Surrogate-model predictions for real and hypothetical materials (not calculations):

- C₃CaGa (112̄0) [R3̄m]: ML-RPBE DFT (RPBE) adsorption energy for H* -0.47 eV
- YCaCo2Pt2 [Imm2], (110) surface: ML-RPBE NH₂ adsorption energy (RPBE) -0.78 eV